Machine-learning estimates, not calculations

surrogate HSE predicts that the Li–Y complex (Li_Zr–Y_Zr) in monoclinic ZrO2 (space group P2_1/c, monoclinic) has a binding energy Eb for Li_Zr⁻ + Y_Zr⁻ -> (Li_Zr-Y_Zr)²⁻ (energy released on pairing) of 0.3 eV.
ML-HSE predicts that the F–C complex (F_O–C_i) in rock-salt MgO has a binding energy Eb for Fermi energy at the conduction band edge (energy released on pairing) of 2.03 eV.
surrogate HSE gives Hf on Ga's site next to Sn on Ga's site in wurtzite GaN (space group P63mc) a binding energy Eb for Fermi energy at mid-gap (energy released on pairing) of -0.45 eV.
ML-estimated HSE predicts that the Zr–Co complex (Zr_Al–Co_i) in sapphire (Al2O3) has a binding energy Eb for Zr_Al⁰ + Co_i⁻ -> (Zr_Al-Co_i)⁻ (energy released on pairing) of 1.63 eV.
surrogate HSE gives the B–In complex (B_Si–In_C) in 4H-SiC (space group P6_3mc, hexagonal) a binding energy Eb for B_Si⁻ + In_C²⁺ -> (B_Si-In_C)⁺ (energy released on pairing) of 2.81 eV.
estimated HSE predicts that Na on Ga's site next to interstitial O in InGaZnO4 (space group P2/m) (an ordered alloy) has a binding energy Eb for neutral pair from neutral constituents (energy released on pairing) of 1.4 eV.
ML-predicted HSE gives the In–P complex (In_Si–P_Zr) in tetragonal ZrSiO4 (space group I4_1/amd, tetragonal) a binding energy Eb for In_Si⁻ + P_Zr⁻ -> (In_Si-P_Zr)²⁻ (energy released on pairing) of 0.34 eV.
ML-HSE predicts that a pair made of bromine substituting for arsenic and carbon substituting for gallium in cubic gallium(III) arsenide has a binding energy Eb for Br_As²⁺ + C_Ga⁺ -> (Br_As-C_Ga)³⁺ (energy released on pairing) of -0.3 eV.
surrogate HSE predicts that the Sn–Mn complex (Sn_Hf–Mn_i) in monoclinic HfO2 has a binding energy Eb for Sn_Hf⁰ + Mn_i³⁺ -> (Sn_Hf-Mn_i)³⁺ (energy released on pairing) of 0.34 eV.
ML-HSE gives the Te–H complex (Te_N–H_i) in beta-Si3N4 a binding energy Eb for Te_N⁺ + H_i⁻ -> (Te_N-H_i)⁰ (energy released on pairing) of 1.4 eV.
estimated HSE gives the Zn–Na complex (Zn_Al–Na_i) in wurtzite AlN (space group P6_3mc, hexagonal) a binding energy Eb for neutral pair from neutral constituents (energy released on pairing) of 5.56 eV.
ML-HSE gives the Na–Zr complex (Na_Ge–Zr_Ge) in rutile GeO2 a binding energy Eb for Na_Ge⁰ + Zr_Ge⁰ -> (Na_Ge-Zr_Ge)⁰ (energy released on pairing) of 0.35 eV.
estimated HSE gives interstitial Cr next to interstitial O in diamond cubic Si (space group Fd-3m) a binding energy Eb for Cr_i⁺ + O_i⁰ -> (Cr_i-O_i)⁺ (energy released on pairing) of 0.53 eV.
ML-predicted HSE predicts that the Zn–Cl complex (Zn_Ga–Cl_i) in GaSb-I has a binding energy Eb for Fermi energy at mid-gap (energy released on pairing) of 0.38 eV.
ML-HSE gives Nb on In's site next to interstitial O in bixbyite In2O3 (space group Ia-3) a binding energy Eb for Nb_In²⁺ + O_i⁰ -> (Nb_In-O_i)²⁺ (energy released on pairing) of 0.63 eV.
estimated HSE gives Re on B's site next to Sc on B's site in h-BN (space group P63/mmc) a binding energy Eb for Re_B⁻ + Sc_B⁻ -> (Re_B-Sc_B)²⁻ (energy released on pairing) of 1.05 eV.
surrogate HSE predicts that the B–Si complex (B_Zr–Si_Hf) in monoclinic HfZrO4 (space group Pc, monoclinic) (alloy in an ordered configuration) has a binding energy Eb for B_Zr⁰ + Si_Hf⁺ -> (B_Zr-Si_Hf)⁺ (energy released on pairing) of 0.93 eV.
estimated HSE predicts that the C–Fe complex (C_Zn–Fe_i) in wurtzite ZnO (space group P6_3mc, hexagonal) has a binding energy Eb for C_Zn²⁺ + Fe_i²⁺ -> (C_Zn-Fe_i)⁴⁺ (energy released on pairing) of -0.34 eV.
ML-predicted HSE gives the Be–vacancy complex (Be_Ge–V_Si) in zinc-blende SiGe (alloy in an ordered configuration) a binding energy Eb for Be_Ge²⁻ + V_Si⁺ + h⁺ -> (Be_Ge-V_Si)⁰ (energy released on pairing) of 1.35 eV.
ML-HSE predicts that the Fe–Te complex (Fe_Ga–Te_O) in beta-Ga2O3 has a binding energy Eb for neutral pair from neutral constituents (energy released on pairing) of 0.18 eV.
surrogate HSE gives the Ga–Ga complex (Ga_O–Ga_Si) in sinoite (Si2N2O) a binding energy Eb for Ga_O³⁺ + Ga_Si⁰ -> (Ga_O-Ga_Si)³⁺ (energy released on pairing) of 3.09 eV.
ML-HSE gives C on In's site next to S on P's site in zinc-blende InP (space group F-43m) a binding energy Eb for C_In⁺ + S_P⁺ -> (C_In-S_P)²⁺ (energy released on pairing) of -0.12 eV.
surrogate HSE gives the As–C complex (As_Si–C_Hf) in hafnon (HfSiO4) a binding energy Eb for neutral pair from neutral constituents (energy released on pairing) of 1.74 eV.
estimated HSE gives the As–Sb complex (As_C–Sb_C) in diamond (C) a binding energy Eb for As_C⁰ + Sb_C⁺ -> (As_C-Sb_C)⁺ (energy released on pairing) of -1.84 eV.
ML-HSE predicts that the As–vacancy complex (As_Se–V_Se) in cubic ZnSe has a binding energy Eb for As_Se⁻ + V_Se⁰ -> (As_Se-V_Se)⁻ (energy released on pairing) of 0.27 eV.
ML-predicted HSE predicts that K on Cu's site next to interstitial O in Cu2O (space group Pn-3m) has a binding energy Eb for K_Cu⁰ + O_i⁰ -> (K_Cu-O_i)⁰ (energy released on pairing) of 0.41 eV.
surrogate HSE predicts that In on Sn's site next to interstitial Li in rutile SnO2 (space group P42/mnm) has a binding energy Eb for In_Sn⁰ + Li_i⁺ -> (In_Sn-Li_i)⁺ (energy released on pairing) of 0.24 eV.
ML-estimated HSE gives Na on Mo's site next to interstitial Mn in 2H-MoS2 (space group P63/mmc) a binding energy Eb for neutral pair from neutral constituents (energy released on pairing) of 3.92 eV.
ML-HSE predicts that the In–Fe complex (In_La–Fe_i) in rhombohedral LaAlO3 has a binding energy Eb for In_La⁰ + Fe_i⁰ + 2 e⁻ -> (In_La-Fe_i)²⁻ (energy released on pairing) of 0.55 eV.
ML-HSE predicts that the Lu–P complex (Lu_W–P_W) in 2H-WS2 (space group P6_3/mmc, hexagonal) has a binding energy Eb for Lu_W⁻ + P_W⁻ -> (Lu_W-P_W)²⁻ (energy released on pairing) of -0.16 eV.
ML-predicted HSE predicts that Hf on Zn's site next to P on Te's site in ZnTe (space group F-43m) has a binding energy Eb for neutral pair from neutral constituents (energy released on pairing) of 2.02 eV.
ML-predicted HSE predicts that the Cd–Y complex (Cd_Si–Y_Si) in α-quartz SiO2 has a binding energy Eb for Cd_Si⁰ + Y_Si⁺ -> (Cd_Si-Y_Si)⁺ (energy released on pairing) of 2.17 eV.